- single-layer phosphorene in contact with Tl(0001): ML-r2SCAN+rVV10 W_ad (unrelaxed) 0.54 J/m²
- monolayer ZrS3 on NbS2: ML-r2SCAN+rVV10 W_ad (unrelaxed) 0.28 J/m²
- single-layer PdSe2 in contact with graphite: ML-r2SCAN+rVV10 W_ad (unrelaxed) 0.33 J/m²
- single-layer ZrNCl in contact with Ir(100): ML-r2SCAN+rVV10 W_ad (unrelaxed) 0.42 J/m²
- single-layer HfS2 in contact with Ni(100): ML-r2SCAN+rVV10 W_ad (unrelaxed) 1.76 J/m²
- single-layer HfS2 in contact with Mo(111): ML-r2SCAN+rVV10 W_ad (unrelaxed) 2.15 J/m²
- single-layer antimonene in contact with Ti(0001): ML-r2SCAN+rVV10 W_ad (unrelaxed) 2.21 J/m²
- single-layer WSSe (Se side down) in contact with TaC(100): ML-r2SCAN+rVV10 W_ad (unrelaxed) 0.54 J/m²
- single-layer MoTe2 in contact with TiS2: ML-r2SCAN+rVV10 W_ad (unrelaxed) 0.32 J/m²
- single-layer PdS2 in contact with Pt(111): ML-r2SCAN+rVV10 W_ad (unrelaxed) 1.49 J/m²
- single-layer GeS in contact with AuAl2(111): ML-r2SCAN+rVV10 W_ad (unrelaxed) 1.24 J/m²
- monolayer WSe2 on VN(100): ML-r2SCAN+rVV10 W_ad (unrelaxed) 0.53 J/m²
- single-layer BiOBr in contact with Rh(100): ML-r2SCAN+rVV10 W_ad (unrelaxed) 0.76 J/m²
- monolayer ZrS3 on Cu3Au(111): ML-r2SCAN+rVV10 W_ad (unrelaxed) 1.08 J/m²
- single-layer GeSe in contact with Sb(0001): ML-r2SCAN+rVV10 W_ad (unrelaxed) 0.36 J/m²
- single-layer InSe in contact with Sc(0001): ML-r2SCAN+rVV10 W_ad (unrelaxed) 5.61 J/m²